HfSnLi₂F₈ (No. 82) by ML-DFT-r2SCAN -> mh* 6 m_e
La5As9S2O19 (C2/m) by ML-DFT-r2SCAN -> mh* 4 m_e